formula  symmetry  theory  estimated band gap E_g [eV]
CuLi₇Si₂  Pnma  ML-HSE  0.00
Pd₂AgNa₃Te₄  Cm  ML-HSE  0.36
CuBi₂Sr₂O₆ (Bi2201)  Cccm  ML-HSE  1.80
C19H18FNCl  P21  ML-HSE  3.60